At the ML-r²SCAN+rVV10 level, Im-3m Li(100) on Pnma NiSi(001) (remark: this method failed a lab check) shows an interface separation energy of 2.44 J/m^2.